Within ML-r2SCAN+rVV10 and r2SCAN, F1 O1 P1 [Imm2, orthorhombic] is found to have a (k_t²)_max of 6.90 %. MnVAsO6 [P42nm] was studied in ML-r2SCAN+U and HSE06, where its (k_t²)_max equals 0.20 %. Within ML-r2SCAN, O6 Sc2 W1 [P212121, orthorhombic] is found to have a (k_t²)_max of 0.22 %. ordered Ba0.5Ca1.5Ge [Pmc21, orthorhombic] was studied in ML-r2SCAN, where its (k_t²)_max equals 0.58 %. Within ML-r2SCAN+rVV10 and r2SCAN, Ba3N4 [Fdd2] is found to have a (k_t²)_max of 1.16 %. Within ML-r2SCAN+U and HSE06, Bi1 Cr1 O6 Sn1 [P42nm, tetragonal] is found to have a (k_t²)_max of 0.03 %. Within ML-r2SCAN+rVV10 and r2SCAN, ordered CdTe0.5Se0.5 [Imm2, orthorhombic] is found to have a (k_t²)_max of 0.46 %. Within ML-r2SCAN+U and HSE06, Cu1 Fe4 O8 Sr1 [F-43m, cubic] is found to have a (k_t²)_max of 0.23 %. F4 Ga1 [Fdd2, orthorhombic] was studied in ML-r2SCAN and HSE06, where its (k_t²)_max equals 4.07 %. Be1 Cd1 O2 [Pna21, orthorhombic] was studied in ML-r2SCAN, where its (k_t²)_max equals 6.18 %. Ga1 Li7 O24 [P4212, tetragonal] was studied in ML-r2SCAN and HSE06, where its (k_t²)_max equals 0.05 %. Within ML-r2SCAN, neodymium indate [P63cm, hexagonal] is found to have a (k_t²)_max of 0.08 %.